Neural-network predictions (not calculations).

Q: What does ML-r2SCAN give for SrB4S7 in Pmn21?
A: The splitting of the top two valence bands is 0.000 eV.

Q: What does ML-r2SCAN give for sodium aluminate (NaAlO2) in P-1, #2?
A: The splitting of the top two valence bands is 0.011 eV.

Q: What does ML-r2SCAN+rVV10 give for Cs3GaBi2 in Ibam?
A: The splitting of the top two valence bands is 0.019 eV.

Q: What does ML-r2SCAN+rVV10 give for Ca2ZnSb2 in Cmc21, #36?
A: The splitting of the top two valence bands is 0.067 eV.

Task: estimate the ML-r2SCAN+rVV10 result for C16H10F10KPO in P-1, #2.
Answer: splitting of the top two valence bands 0.050 eV

Q: What does ML-r2SCAN+rVV10 give for Tl2LaCeTe4 in Pbcn, #60?
A: The splitting of the top two valence bands is 0.057 eV.

Task: estimate the ML-r2SCAN result for Ca4MgS5 in Immm, #71.
Answer: splitting of the top two valence bands 0.003 eV

Task: estimate the ML-r2SCAN+rVV10 result for Al3Cd8GaAg4Se16 in I-42m.
Answer: splitting of the top two valence bands 0.017 eV

Q: What does ML-r2SCAN give for Al(SeO4)(OH) in C2/c, #15?
A: The splitting of the top two valence bands is 0.185 eV.

Task: estimate the ML-r2SCAN+rVV10 result for barium orthothiophosphate (Ba3P2S8) in P-3m1, #164.
Answer: splitting of the top two valence bands 0.162 eV

Q: What does ML-r2SCAN+rVV10 give for Cs2AgICl6 in C2/m?
A: The splitting of the top two valence bands is 0.601 eV.

Task: estimate the ML-r2SCAN result for calcium niobium oxynitride (CaNbO2N) in Pmc21, #26.
Answer: splitting of the top two valence bands 0.023 eV

Task: estimate the ML-r2SCAN+rVV10 result for C14Ga15Cl2N3Zn in P-1, #2.
Answer: splitting of the top two valence bands 0.077 eV

Task: estimate the ML-r2SCAN result for Cu2MnSnTe2S2 in C2, #5.
Answer: splitting of the top two valence bands 0.005 eV

Q: What does ML-r2SCAN give for Al2WS6 in P-31m, #162?
A: The splitting of the top two valence bands is 0.155 eV.

Task: estimate the ML-r2SCAN+rVV10 result for LiLaBr4 in P2/m.
Answer: splitting of the top two valence bands 0.155 eV

Q: What does ML-r2SCAN+rVV10 give for Cs2RbRhCl6 in Fm-3m, #225?
A: The splitting of the top two valence bands is 0.000 eV.

Task: estimate the ML-r2SCAN result for KSbV2O8 in Pnma, #62.
Answer: splitting of the top two valence bands 0.000 eV

Task: estimate the ML-r2SCAN+rVV10 result for BaAgAsTe3 in P21/m, #11.
Answer: splitting of the top two valence bands 0.199 eV

Q: What does ML-r2SCAN+rVV10 give for C15H9Ta3O2 in P-1, #2?
A: The splitting of the top two valence bands is 0.043 eV.

Q: What does ML-r2SCAN give for DyO(OH) in P21/m?
A: The splitting of the top two valence bands is 0.398 eV.

Q: What does ML-r2SCAN give for SnO(TeO3) in R32, #155?
A: The splitting of the top two valence bands is 0.480 eV.

Task: estimate the ML-r2SCAN result for Be2InTaO6 in R3, #146.
Answer: splitting of the top two valence bands 0.023 eV

Q: What does ML-r2SCAN give for CaAl8O11(OH)4 in P21, #4?
A: The splitting of the top two valence bands is 0.003 eV.

Task: estimate the ML-r2SCAN+rVV10 result for KLiPo in P4/nmm.
Answer: splitting of the top two valence bands 0.000 eV

Task: estimate the ML-r2SCAN result for Sr2Si(OH)8 in P21/c, #14.
Answer: splitting of the top two valence bands 0.000 eV

Task: estimate the ML-r2SCAN result for LiBaInAs2 in C2/m, #12.
Answer: splitting of the top two valence bands 0.095 eV

Q: What does ML-r2SCAN+rVV10 give for Ca3Sn2As4 in C2/c?
A: The splitting of the top two valence bands is 0.342 eV.

Task: estimate the ML-r2SCAN result for MgZn2O3 in P-3m1, #164.
Answer: splitting of the top two valence bands 0.002 eV

Q: What does ML-r2SCAN give for ordered Cs0.125K0.875NbB2O6 in Pma2, #28?
A: The splitting of the top two valence bands is 0.000 eV.

Q: What does ML-r2SCAN+rVV10 give for RbNaBeI4 in P21/m, #11?
A: The splitting of the top two valence bands is 0.030 eV.

Q: What does ML-r2SCAN give for hardystonite (Ca2ZnSi2O7)?
A: The splitting of the top two valence bands is 0.009 eV.